Task: estimate the ML-r2SCAN+rVV10 result for HgAl₂Te₃S (P1, #1) (remark: without LO-TO splitting).
Answer: maximum zone-center phonon frequency (no LO-TO splitting) 410 cm^-1

Q: What does ML-r2SCAN on a learned potential's paths give for Te migration by the vacancy mechanism in ZrTe5 (Cmcm) (path: the easiest)?
A: The migration barrier is 0.72 eV.

Task: estimate the ML-r²SCAN result for TaGe₂/InGaAs₂(001).
Answer: γ_int 1.14 J/m2

Q: What does ML-r2SCAN+U+rVV10 give for CaBi₂F₈ (I4/mmm, #139)?
A: The predicted bandgap energy is 4.84 eV.

Q: What does ML-r2SCAN with HSE06 band edges give for Pr on the Lu site in LuAlS₃ (P-3m1, #164) (under the most favorable growth conditions for the defect) (remark: further charges may be stable)?
A: The formation energy ΔEf with the Fermi level at the center of the bandgap is 0.59 eV.

Task: estimate the ML-r2SCAN+rVV10 result for a neutral Sn vacancy in BaSrZn2In2Sn4 (I4mm) (Sn-rich).
Answer: formation energy 0.42 eV

Task: estimate the ML-r²SCAN result for SrNd₂Ga₂O₇ (P2₁/c, #14).
Answer: ion-clamped dielectric constant (r²SCAN) 3.84

Q: What does ML-r2SCAN with HSE06 band edges give for Pd on 4H-SiC(0001) (remark: this method failed a lab check)?
A: The φBn is 1.71 eV.

Task: estimate the ML-GGA-PBEsol result for Al2GeIrPt5Rh (R-3m).
Answer: predicted bandgap energy 0.00 eV

Q: What does ML-r2SCAN with HSE06 band edges give for PdSn₃/GaP(001) (remark: this method failed a lab check)?
A: The φBn is 1.28 eV.

Q: What does ML-r2SCAN+rVV10 with HSE06 band edges give for cubic PrB₆(111) on a trigonal GaPO₄(0001) substrate (remark: this method failed a lab check; 4f levels left out)?
A: The φBn is 1.99 eV.

Q: What does ML-r2SCANh give for MgY₂(SeO₃)₄ (P-1, #2)?
A: The predicted bandgap energy is 5.45 eV.